Estimates for ideal, clean interfaces

[ML-r2SCAN+rVV10] Ag₂SO₄(001) [Fddd] covered by Ag(100) [Fm3̄m] (remark: this method failed a lab check: work of separation): ideal work of separation (W_sep) = 1.2 J/m²
[ML-r2SCAN+rVV10] Na₃P(101̄0) [P6₃/mmc] covered by IrO₂(100) [P4₂/mnm] (remark: this method failed a lab check: work of separation): ideal work of separation (W_sep) = 2 J/m²
[ML-r2SCAN+rVV10] I41/amd LuVO4(100) on I41/amd ZrSiO4(100): ideal work of separation (W_sep) = 2.1 J/m²
[ML-r2SCAN+rVV10] Co₂FeAl(110) [Fm3̄m] covered by MgAu(111) [Pm3̄m]: ideal work of separation (W_sep) = 2.6 J/m²
[ML-r2SCAN+rVV10] NaBr(100) [Fm3̄m] covered by Ca₄As₂O(001) [I4/mmm]: ideal work of separation (W_sep) = 0.3 J/m²
[ML-r2SCAN+rVV10] TlInTe₂(110) [I4/mcm] covered by Ca₃PN(110) [Pm3̄m]: ideal work of separation (W_sep) = 0.9 J/m²
[ML-r2SCAN+rVV10] P6/mmm ThNi2(10-10) on Pm-3m PbTiO3(100) (remark: this method failed a lab check: work of separation): ideal work of separation (W_sep) = 3.4 J/m²
[ML-r2SCAN+rVV10] R-3m Ca2PI(0001) on Fd-3m Si(111): ideal work of separation (W_sep) = 0.6 J/m²
[ML-r2SCAN+rVV10] Ca₂Si(100) [Pnma] covered by Tc(0001) [P6₃/mmc] (remark: this method failed a lab check: work of separation): ideal work of separation (W_sep) = 2.1 J/m²
[ML-r2SCAN+rVV10] Pm-3n V3Sn(100) on P42/mnm TaO2(100): ideal work of separation (W_sep) = 2.6 J/m²
[ML-r2SCAN+rVV10] FeRh(100) [Pm3̄m] covered by CrB(010) [Cmcm]: ideal work of separation (W_sep) = 6.8 J/m²
[ML-r2SCAN+rVV10] Fd-3m PrPt2(111) on Im-3m Nb(111): ideal work of separation (W_sep) = 3.6 J/m²